Rough figures, taken from calculations and perturbed at random.

Our approximate r2SCAN meta-GGA estimate of the upper-bound estimate of the (0 1 0) in-plane migration energy barrier for interstitial P diffusion in ordered Hf0.5Zr0.5O2 (Pc, ordered ferroelectric, charge state -1) is about 1.0 eV.
Method: approximate r2SCAN meta-GGA; property: activation barrier for 3D migration (upper bound); structure: interstitial Be diffusion in zirconium oxide (ZrO2) (P2_1/c, monoclinic, charge state +2); value: 2.58 eV.
At the approximate r2SCAN meta-GGA level, the upper-bound estimate of the (1 0 0) in-plane migration energy barrier for interstitial Si diffusion in aluminium oxide (Al2O3) (C2/m, θ-phase, charge state 0) is about 3.1 eV.
Approximate r2SCAN meta-GGA puts the activation barrier for 3D migration (upper bound) for interstitial Br diffusion in ordered Hf0.5Zr0.5O2 (Pc, ordered ferroelectric, charge state -1) (remark: In r2SCAN a form with the displaced host atom further from the guest, or the host further rearranged, lies up to 0.6 eV below the lowest compact form) at 2.26 eV.
The approximate r2SCAN meta-GGA value of the activation barrier for 3D migration (upper bound) for He migration by the interstitial mechanism in InGaZnO4 (P2/m, ordered crystalline, charge 0) is about 2.43 eV.
For Sn migration by the interstitial mechanism in InGaZnO4 (P2/m, ordered crystalline, charge +2) (remark: r2SCAN's barrier changed by -0.48 eV from the smaller supercell to the larger, so it may not be converged in the cell's size; In r2SCAN a form with the displaced host atom further from the guest, or the host further rearranged, lies up to 0.3 eV below the lowest compact form), the approximate r2SCAN meta-GGA activation barrier for 3D migration (upper bound) is 2.01 eV.
Density functional theory with approximate r2SCAN meta-GGA puts the activation barrier for 3D migration (upper bound) for Pt migration by the interstitial mechanism in Ga2O3 (C2/m, β-phase, charge +2) at 2.76 eV.
This section concerns interstitial Ta diffusion in germanium oxide (GeO2) (P4_2/mnm, rutile, charge state +3), whose activation barrier for 3D migration (upper bound) in approximate r2SCAN meta-GGA is 2.98 eV.
If approximate r2SCAN meta-GGA is used for vacancy-mediated S diffusion on the As sublattice in ordered In0.5Ga0.5As (P-4m2, ordered zinc-blende, charge state +2) (remark: The search reached its limit of time before it had tried every likely hop, so a lower path is likelier than usual; The guest and the vacancy have formal charges of one sign, so they may repel, and be kept together only by the definition), the resulting activation barrier for 3D migration (upper bound) is 2.09 eV.
The upper-bound estimate of the (0 1 0) in-plane migration energy barrier for interstitial W diffusion in ordered Hf0.5Zr0.5O2 (Pc, ordered ferroelectric, charge state +6) (remark: r2SCAN's barrier changed by -1.08 eV from the smaller supercell to the larger, so it may not be converged in the cell's size; In r2SCAN a form with the displaced host atom further from the guest, or the host further rearranged, lies up to 0.8 eV below the lowest compact form; The r2SCAN search in 96 sites also met a path whose top is at only about 2.0 eV), according to approximate r2SCAN meta-GGA, is 2.39 eV.
Method: approximate r2SCAN meta-GGA; property: activation barrier for 3D migration (upper bound); structure: C migration by the vacancy mechanism in TiO2 (I41/amd, anatase, on O's site, paired with a vacancy of O, charge 0); value: 2.3 eV.
The value we adopt for the approximate r2SCAN meta-GGA activation barrier for 3D migration (upper bound) of interstitial He diffusion in IGZO (InGaZnO4) (P2/m, ordered crystalline, charge state 0) is 2.23 eV.
